Estimates, from a fitted model

# ML-estimated band gap [electron volts]; ML-estimated bulk modulus B [GPa]; ML-estimated average volume per atom [Å³]
Be0.8O0.2 is 2.0, 139, 7.65
La<sub>1.9</sub>Gd<sub>0.1</sub>O<sub>3</sub> is 5.5, 117, 17.53
La<sub>3</sub>Al<sub>5</sub>O<sub>12</sub> is 5.7, 154, 12.21
CsAg<sub>2</sub>NbTe<sub>4</sub> [Ama2, No. 40] is 1.3, 14.3, 35.7
Pr0.01La0.99VO3 is 1.1, 162, 12.04
CaMg(OH)<sub>4</sub>·H<sub>2</sub>O is 6.6, 38.2, 8.71
Sb<sub>2</sub>Se<sub>1.3</sub>S<sub>1.7</sub> is 1.4, 28.3, 25.5
C<sub>24</sub>H<sub>66</sub>B<sub>6</sub>O<sub>3</sub>Bi<sub>3</sub>I<sub>17</sub> is 2.0, 10.1, 14.88